Estimates for ideal, clean interfaces

ML-r²SCAN+rVV10 gives P4/nmm LaOBr(001) on C2/c NdB3O6(10-1) a work of separation of 0.31 J/m².

ML-r²SCAN+rVV10 predicts that a film of cubic TiC(100) on orthorhombic MoO3(100) (remark: this method failed a lab check: work of separation) has a work of separation of 0.68 J/m².